Estimates, from a fitted model

# ML-estimated fundamental band gap [electron volts]; ML-estimated volume per atom [Å³]; ML-estimated bulk modulus [GPa]
Be2As2Se5: 1.70, 22.6, 25.9
Li2NiGe0.97Si0.03Se4: 1.14, 21.6, 40.2
Ag0.94Na0.06Mg2AlSe4: 2.90, 25.1, 53
InO6SbBa2: 3.08, 14.06, 161
H2Cd3(SeO3)4: 4.75, 14.01, 38.7
Cu1.22Fe1.78SnSe4: 0.85, 22.7, 45.7
NiTi2(AsO5)2: 2.78, 11.74, 99
Ba3EuBi2As: 0.43, 38.8, 30.0
Cs3Al3In6As8P2: 1.18, 28.4, 33.2
Cu0.2Ag1.8TeSe2O6F2: 3.02, 14.75, 35.3
FeGa2.58Al0.42: 0.37, 15.75, 102
AsSeBr9: 2.16, 33.1, 9.7
Sr2SmAlSe5: 2.56, 27.0, 46.0
SrAg2GeO4: 2.13, 14.58, 84
Ba0.85Sr0.15Cu2GeSe4: 1.92, 24.8, 47.6
AgGa3Sb2Se2: 0.69, 26.3, 55
Ba2MnO2Cu2Te2: 1.24, 20.9, 55
KWF7: 5.34, 14.88, 18.0
Cs2Al2V0.1As1.9O7: 3.62, 18.77, 37.9
CsBeAgI4: 3.97, 39.4, 11.5
LiCe0.96La0.04Te2: 1.51, 30.0, 37.7
Cs0.8Rb0.2NiF3: 4.88, 17.00, 42.9
Na0.46K0.54Zn2B3O7: 3.56, 11.91, 58
GeS0.12Te1.88: 0.48, 31.2, 22.1
Ca0.5Ta0.2Nb0.8O3: 3.89, 12.30, 130
Sr2YAg5Se6: 1.49, 24.3, 52
EuLuCuO3: 2.06, 14.51, 107
CsInO2 (R-3m, no. 166): 3.45, 17.26, 90
TmBeAgTeSe6: 1.33, 24.6, 37.5
Ba1.6Sr0.4GeSe4 (Ama2, no. 40): 2.27, 30.3, 31.5
Ba3CoB3O9 (P6_3cm, no. 185): 3.07, 13.19, 84
Li0.93Ag0.07MnBO3: 4.24, 10.20, 99